formula; symmetry; functional; gap slope with pressure [meV/GPa]
strontium indium iridium oxide Sr2InIrO5; Cmc2_1; ML-DFT-r2SCAN; 28